Formula; Space group; Case; Theory; Remark; Result
orthorhombic Ga7 O10; Pnma; -; ML-r2SCAN+rVV10; -; effective mass (holes) 7.8 m₀
In0.0625Al0.25Ga0.6875N/Al0.125Ga0.875N on GaN(10−10); -; -; ML-HSE06+SOC; this method failed a lab check; conduction band offset of the second layer with respect to the first layer 0.04 eV
Mn3CoB4; Pm; (001) surface; ML-RPBE; -; DFT-RPBE adsorption energy E_ads of H -0.21 eV
Bi(0001)/ZrO2(001) (tetragonal zirconia structure) stack; -; -; ML-r2SCAN+rVV10; this method failed a lab check; work of separation 0.35 J/m^2
VRh3(100) [Pm-3m]/Bi4Te3(01-15) [R-3m] interface; -; -; ML-r2SCAN+rVV10; this method failed a lab check; work of separation 2.81 J/m^2
GaAs/AlSb on Ge(110); -; -; ML-HSE06+SOC; this method failed a lab check; conduction band offset of the second layer with respect to the first layer -0.16 eV
TiSe2(0001) [P-3m1]/Al2Ge2O7(11-1) [C2/c]; -; -; ML-r2SCAN+rVV10 with HSE06 band edges; this method failed a lab check; n-type Schottky barrier height 2.25 eV
tetragonal B2 Ba1 C2; I4/mcm; (101) face, from the bulk band edges; ML-HSE06; -; valence band maximum below the vacuum level 3.63 eV